Surrogate-model predictions

ML-estimated r²SCAN+rVV10 run on cobalt monoboride (110)/TaMoN(001) finished: interface separation energy = 2.42 J m-2
ML-estimated r²SCAN+rVV10 run on SrMg(111)/aluminum nitride (10-10) (remark: this method failed a lab check: work of separation) finished: interface separation energy = 1.98 J m-2
ML-estimated r²SCAN+rVV10 run on P42/mnm MnF2(100) on Pnma Ca2SiO4(110) finished: interface separation energy = 0.74 J m-2
ML-estimated r²SCAN+rVV10 run on palladium monotelluride (0001)/LaPd3(100) finished: interface separation energy = 2.54 J m-2